{"compound": "CeCu6O8Br", "space_group": "I422", "method": "ML-DFT (r2SCAN)", "formation energy [eV/atom]": -1.20}